ML estimates for real and hypothetical materials (not calculations)

Calculations on HInNi2O4 (space group P4/nmm, #129) (at 300 K) with ML-r²SCAN yield a percentage share of four-phonon interactions in the scattering of heat-conducting phonons of 6.
Calculations on CuAu4AlS8 (space group F-43m, #216) (at 300 K) with ML-r²SCAN yield a percentage share of four-phonon interactions in the scattering of heat-conducting phonons of 18.
Calculations on Re2Mo3WSe6S6 (space group C2) (at 300 K) with ML-r2SCAN+rVV10 yield a percentage share of four-phonon interactions in the scattering of heat-conducting phonons of 2.2.
With ML-r2SCAN+U, we obtain for orthorhombic TmGaO3 (at 300 K) a percentage share of four-phonon interactions in the scattering of heat-conducting phonons of 8.
With ML-r²SCAN, we obtain for AgGa5Se8 (space group P-42m, #111) (at 300 K) a percentage share of four-phonon interactions in the scattering of heat-conducting phonons of 15.
Calculations on ordered In1.5Ga0.5Te5 (space group C2/m, #12) (at 300 K) with ML-r²SCAN yield a percentage share of four-phonon interactions in the scattering of heat-conducting phonons of 11.
Calculations on CuRhGeS4 (space group Imma, #74) (at 300 K) with ML-r²SCAN yield a percentage share of four-phonon interactions in the scattering of heat-conducting phonons of 6.
With ML-r2SCAN+rVV10, we obtain for Nb4H4Se4I3Cl (space group R3m, #160) (at 300 K) a percentage share of four-phonon interactions in the scattering of heat-conducting phonons of 4.9.